Approximate values from a learned model for known or invented materials (not first-principles results)

Calculations on a Mg dopant on a Cu site (Mg_Cu) in RbCu₂TaTe₄ (Pma2) (in the growth that favours it most) with ML-r²SCAN with HSE06 band edges (remark: further charges may be stable) yield a formation energy (E_F = E_g/2) of 1.4 eV. Calculations on a S dopant on a N site (S_N) in half-Heusler LiMgN (in the growth that favours it most) with ML-r²SCAN with HSE06 band edges (remark: further charges may be stable) yield a formation energy (E_F = E_g/2) of 1.1 eV. With ML-r²SCAN with HSE06 band edges, we obtain for Al on Ti's site in Al4TiO8 (C2/m) (in the growth that favours it most) (remark: further charges may be stable) a formation energy (E_F = E_g/2) of 0.5 eV. With ML-r²SCAN with HSE06 band edges, we obtain for a Ge dopant on an O site (Ge_O) in Mg₄ZnO₅ (C2/m) (in the growth that favours it most) (remark: further charges may be stable) a formation energy (E_F = E_g/2) of 6.4 eV. Calculations on a C dopant on a P site (C_P) in Hg₂Ge₂AsP₃ (C2) (in the growth that favours it most) with ML-r²SCAN with HSE06 band edges (remark: further charges may be stable) yield a formation energy (E_F = E_g/2) of 2.7 eV. With ML-r²SCAN with HSE06 band edges, we obtain for a N dopant on an O site (N_O) in BaCu₂O₃ (Fdd2) (in the growth that favours it most) (remark: further charges may be stable) a formation energy (E_F = E_g/2) of 3.0 eV. Calculations on a F interstitial defect (Fᵢ) in SrTiO₃ (Pm3̄m) with an ML model of the study of a defect (r²SCAN, against HSE06's band edges) (remark: further charges may be stable) yield a formation energy of the defect with the Fermi level at mid-gap, under growth conditions that favour it of 2.7 eV. With an ML model of the study of a defect (r²SCAN+rVV10, against HSE06's band edges), we obtain for In on Mg's site in Mg2Ga2Te3S (C2) (remark: further charges may be stable) a formation energy of the defect with the Fermi level at mid-gap, under growth conditions that favour it of 0.5 eV.